Machine-learning estimates for known or invented materials.

Crystal  Space group  Functional  Reflectance (650 nm) [%]
GaCu5Zn7  Imm2  ML-DFT (r2SCAN)  78.9
Y6Sn5Ge  Cmmm  ML-DFT (r2SCAN)  52.9
GaSnZn2Co4  P4/mmm  ML-DFT (r2SCAN)  54.0
ordered BaMg0.25Zn0.75  P3  ML-DFT (r2SCAN)  61.6
Cu2Sr2Li  Cmmm  ML-DFT (r2SCAN)  68.0
CoCa2Si3  Pbam  ML-DFT (r2SCAN)  43.2
Mn2Ba27Ge9N7  P-3m1  ML-DFT (r2SCAN)  38.6
Ca4Ti3Sc  I4/mmm  ML-DFT (r2SCAN)  56.9